Neural-network predictions for materials that may not exist (not first-principles results):

ML-r²SCAN predicts that La2RuY (P42/n) has an rms electron group velocity at E_F of 2.4 ×10⁵ m/s.
ML-r²SCAN predicts that Sr₄CuGa (I422, no. 97) has a product of bulk resistivity and mean free path (ρ_0λ) along the optimal axis of 23 ×10⁻¹⁶ Ω m².
ML-r2SCAN+U shifted to the HSE06 gap predicts that Na₇Co₂O₆ (Cc, no. 9) has a RI at 589 nm (along c) of 1.8.
ML-r2SCAN+rVV10 gives Sr₅Bi₃ (P6₃/mcm, no. 193) a Debye temp. (from avg. phonon frequency) of 160 K.
ML-r2SCAN+rVV10 shifted to the HSE06 gap gives BiIrPbS₄ (P2/c, no. 13) an ideal solar conversion efficiency of a 0.5 micron thick PV cell without phonon-assisted absorption of 20 %.
ML-r²SCAN gives Sn8Ga2Te (C2/m) an imaginary part of the interband dielectric function at 0.75 eV of 63.
ML-r²SCAN gives Rb₂Na₂SiO₄ (P1̄, no. 2) a predicted direct gap E_g^dir of 3.8 eV.
ML-r2SCAN+rVV10 predicts that CaMgAsI (R3̄m, no. 166) has a net magnetic moment μ of 0.00 Bohr magnetons per atom.